Machine-learning estimates, not calculations

surrogate HSE06 hybrid DFT predicts that Zn on Al's site next to interstitial H in theta-Al2O3 (C2/m) (remark: shallow levels aren't counted) has a transition level above valence band (+1/0) of 0.34 eV.

ML-predicted HSE06 hybrid DFT predicts that Cd on In's site next to interstitial Ni in zinc-blende InP (F-43m) (remark: shallow levels aren't counted) has a transition level above valence band (+1/0) of 0.61 eV.

ML-HSE06 hybrid DFT predicts that F on O's site next to Zn on Sn's site in α-SnO (P4/nmm) (remark: shallow levels aren't counted) has a transition level above valence band (+1/0) of 0.12 eV.

ML-HSE06 hybrid DFT gives silicon-site vanadium adjacent to germanium-site nitrogen in zinc-blende SiGe (compositionally ordered alloy) a binding energy (positive if they attract) (N_Ge(0) + vanadium_Si(0) → N_Ge–vanadium_Si(0)) of 1.24 eV.